Estimated by a model fitted to DFT

With ML-estimated HSE06, we obtain for the Al_Hf substitutional defect directly beside substitutional Sr on the Hf site in baddeleyite-type HfO2 (remark: shallow levels aren't counted) a 0/-1 thermodynamic level below the CBM of 4.89 eV.

With ML-estimated HSE06, we obtain for a nearest-neighbor pair of calcium in place of one silicon atom and a B_Si substitution in 4H-SiC an energy released by the reaction B_Si(-1) + Ca_Si(-2) → B_Si–Ca_Si(-3) of -0.63 eV.